Q: What does ML-DFT (r2SCAN) give for the interface between Sc3Mo and amorphous SiO2 (remark: a learned potential made the glass; this method failed a lab check)?
A: The effective work function (EWF) is 3.29 eV.